# Values estimated by a neural network for known or invented materials (not calculations)

We ran ML-r2SCAN+rVV10 on rhombohedral BaSe5Ti2 (space group R3m) and found that its plasma frequency ωp is 0.98 eV.

We ran ML-r²SCAN on Mn2Ga5 (space group P63/mmc) and found that its plasma frequency ωp is 2.85 eV.

We ran ML-r²SCAN on hexagonal B2PbZn3 (space group P6/mmm) and found that its plasma frequency ωp is 6.59 eV.

We ran ML-r²SCAN on LiTi2VN4 (space group R-3m) and found that its plasma frequency ωp is 2.25 eV.

When tetragonal Hf3MoV8 (space group I4/mcm) is calculated with ML-r²SCAN, the plasma frequency ωp is 2.23 eV.

When rhombohedral CSiZr2 (space group R3m) is calculated with ML-r²SCAN, the plasma frequency ωp is 4.57 eV.

When orthorhombic BiLa3Te2 (space group Fmm2) is calculated with ML-r2SCAN+rVV10, the plasma frequency ωp is 3.44 eV.

When tetragonal AgBi5Ca4Hf4Sr2 (space group P4/mmm) is calculated with ML-r²SCAN, the plasma frequency ωp is 2.55 eV.

We ran ML-r²SCAN on monoclinic GeMnZn (space group C2/m) and found that its plasma frequency ωp is 3.06 eV.

When orthorhombic GdIr2 (space group Pnma) is calculated with ML-r²SCAN, the plasma frequency ωp is 2.30 eV.

We ran ML-r²SCAN on rhombohedral AgAl13Pd2Ti (space group R-3) and found that its plasma frequency ωp is 3.74 eV.

When hexagonal BeN2SZr4 (space group P-6m2) is calculated with ML-r²SCAN, the plasma frequency ωp is 3.21 eV.

We ran ML-r²SCAN on orthorhombic Al13Zn3 (space group Amm2) and found that its plasma frequency ωp is 9.68 eV.

We ran ML-r²SCAN on Y2MgIr4Sn3 (space group P-4m2) and found that its plasma frequency ωp is 3.59 eV.

We ran ML-r²SCAN on cubic FeIrV6 (space group Pm-3) and found that its plasma frequency ωp is 3.34 eV.

When orthorhombic MgP2Rh2 (space group Pmmn) is calculated with ML-r²SCAN, the plasma frequency ωp is 3.62 eV.